## ThAgAsO (P-1)
ML-DFT-r2SCAN results
low-frequency dielectric constant: 31.9

## Si (001) contacted by MgCu<sub>2</sub>, with B segregated at the interface
ML-DFT-r2SCAN results
interface energy per unit area: 0.83 J/m2

## Mg-Ni-Ga compound Mg<sub>5</sub>Ni<sub>2</sub>Ga<sub>2</sub> (P-1)
ML-DFT-r2SCAN results
E<sub>f</sub>: -0.17 eV atom⁻¹

## crystalline V3Ir on amorphous HfO2 with 2 O/nm² between them
ML-DFT-r2SCAN results
remark: a learned potential made the glass
unrelaxed W<sub>sep</sub>: 3.62 J/m2

## Al<sub>0.6</sub>Zr<sub>0.4</sub>O<sub>1.46</sub>N<sub>0.16</sub> deposited on GaN
ML-r2SCAN with hybrid band edges results
remark: a learned potential made the glass; this method failed a lab check
CBO (insulator relative to the semiconductor): 1.79 eV

## strontium zirconium oxide Sr<sub>2</sub>Zr<sub>7</sub>O<sub>16</sub> (R-3), strontium diffusion via vacancies, ion charge: 2, path: the easiest
ML-HSE06 on a learned potential's paths results
migration energy: 1.36 eV

## amorphous phosphorus boron oxide (B/(P+B) = 0.11)
ML-r2SCAN+rVV10 results
remark: a learned potential made the glass
density: 2.53 g/cm³

## C<sub>22</sub>H<sub>14</sub>Br<sub>2</sub>N<sub>2</sub> (Pnc2)
ML-r2SCAN+rVV10 results
shear modulus: 5.1 GPa